{"formula": "rhombohedral intermetallic Sr3Au7Al2", "sg": "R-3m, rhombohedral", "xc": "ML-r²SCAN", "CIELAB lightness": 85.8}
{"formula": "tetragonal intermetallic Y3Co2Zr", "sg": "P4/mmm, tetragonal", "xc": "ML-r²SCAN", "CIELAB lightness": 76.0}
{"formula": "tetragonal BaZnPdGe2 (barium zinc palladium germanide)", "sg": "I-4m2, tetragonal", "xc": "ML-r²SCAN", "CIELAB lightness": 74.2}
{"formula": "monoclinic Zn6Ni4Ag4Pt6Au15", "sg": "C2/m, monoclinic", "xc": "ML-r²SCAN", "CIELAB lightness": 82.4}